Estimated by a model fitted to DFT

* P63mc GaN(10-10)/I-4 ZnGa2S4(100) interface: ML-r²SCAN+rVV10 ideal work of separation (W_sep) 0.42 J/m²
* Fm-3m HgF2(111)/Fm-3m CaF2(111) interface: ML-r²SCAN+rVV10 ideal work of separation (W_sep) 1.05 J/m²